MnMoO11Sr2Ti (P21/c, monoclinic) / ML-r2SCAN+rVV10 / heat of formation: -2.47 eV per atom
BiCa2O4(001) (Imma, orthorhombic) / ML-r²SCAN / electron work function: 4.05 eV
Ag2CaO5Y2 (R-3m, rhombohedral) / ML-G0W0 with spin-orbit coupling / predicted E_gap: 4.28 eV
amorphous In66Si20Mg14 oxide / ML-r2SCAN+rVV10 (remark: a learned potential made the glass) / density: 5.61 g/cm^3
Sr5Sb2O2 (Ima2), Cl on O's site / an ML model of the study of a defect (r2SCAN+rVV10, against HSE06's band edges, with one trapped carrier's self-interaction removed) (remark: further charges may be stable) / energy of formation of the defect with the Fermi energy at the gap centre, in the growth limit that favours it: 0.55 eV
CoPr3Si2Sn7(061) (Cmmm, orthorhombic) / ML-r²SCAN / electron work function: 3.95 eV
GeHfHo (P4/nmm, tetragonal) / ML-r²SCAN / shear modulus μ: 55 GPa
Al0.8Si0.2O1.37N0.15/GaN heterojunction / ML-r2SCAN with hybrid band edges (remark: a learned potential made the glass; this method failed a lab check) / Ec(Al0.8Si0.2O1.37N0.15) - Ec(GaN): 2.80 eV
B2WZr (I-4m2, tetragonal) / ML-r²SCAN / ρ(300 K): 19.1 μΩ cm
Na2S2O7 (C2/c), (11-1) surface / ML-r²SCAN / VBM depth below vacuum: 7.65 eV
Cr2O10RhSr2Te(11-20) (R3m, rhombohedral), from the bulk band edges / ML-r²SCAN / VBM depth below vacuum: 5.19 eV
amorphous Sb16Te84 / ML-r2SCAN+rVV10 (remark: a learned potential made the glass) / density: 5.86 g/cm^3
C2Hf4InTe (P-6m2, hexagonal) / ML-r²SCAN / heat of formation: -0.87 eV per atom
Fe4HfNi6Pt3 (C2/m, monoclinic) / ML-r²SCAN / predicted E_gap: 0.00 eV
La4MgO13Si3 (P63, hexagonal) / ML-r²SCAN / bulk elastic modulus: 120 GPa
Fe3MgO7 (Pnma, orthorhombic), at T = 300 K / ML-r2SCAN+U / lattice thermal conductivity κ_pure of isotopically pure material: 4.2 W m⁻¹ K⁻¹
Ca4H7 (Pm, monoclinic) / ML-r²SCAN / shear modulus μ: 30.7 GPa
Ba10(PO4)6S (P-3) / ML-r²SCAN / hole eff. mass: 17.3 m_e
ScTe3Y (Pnma, orthorhombic), Y antisite on the Te site (YTe), at the defect's most favorable μ limit / ML-r2SCAN+rVV10 with HSE06 band edges (remark: further charges may be stable) / formation energy (EF = Eg/2): 2.94 eV
Au5S4Tl3 (R-3m, rhombohedral), S antisite on the Au site (SAu) / ML-HSE (remark: further charges may be stable) / transition level ε(+1/0) measured from the VBM: 0.74 eV
AsMgPSn (Cc, monoclinic), As-site vacancy (VAs), at the defect's most favorable μ limit / ML-r2SCAN with HSE06 band edges (remark: further charges may be stable) / formation energy (EF = Eg/2): 1.96 eV
In0.0625Ga0.9375As/AlAs0.1875P0.8125 on Ge(110) / ML-HSE06 with spin–orbit coupling (remark: this method failed a lab check) / Ev(In0.0625Ga0.9375As) - Ev(AlAs0.1875P0.8125): 0.90 eV
tellurium trioxide (P-3c1, trigonal) / ML-HSE / predicted E_gap: 3.08 eV
MgIn5H9O13 (P-1) / ML-r²SCAN (remark: without LO-TO splitting) / highest-frequency Γ mode without LO–TO splitting: 3279 cm-1
AgMg(110) on O-ended PtCoO2(01−11) (delafossite structure) / ML-r2SCAN+rVV10 (remark: this method failed a lab check) / interface separation energy: 2.45 J/m²
P42/mnm TiO2(100) on top of Pmc21 InGaN2(110) [wurtzite (10-10)] / ML-r2SCAN+rVV10 with HSE06 band edges / Ev(TiO2) - Ev(InGaN2): -1.41 eV
yttrium (P6/mmm, hexagonal), dilute Mo impurity / ML-r²SCAN / dissolution energy from the elemental solute: 1.42 eV
Fm-3m YH2(111) on F-43m BN(110) / ML-r2SCAN+rVV10 with HSE06 band edges (remark: this method failed a lab check) / ΦBn: 2.51 eV
AgLiO8Pt2 (C2/m, monoclinic) / ML-r²SCAN (remark: without LO-TO splitting) / highest-frequency Γ mode without LO–TO splitting: 726 cm-1
Ti13B22I2Br2 (Fmm2) / ML-GGA-PBEsol / heat of formation: -0.97 eV per atom
amorphous Al oxynitride with 28% N / ML-r²SCAN (remark: a learned potential made the glass) / predicted band gap Eg including band-tail states: 3.04 eV
crystalline Hf3AlC4 in contact with HfO2 / ML-r²SCAN (remark: a learned potential made the glass; this method failed a lab check) / effective work function (EWF): 3.64 eV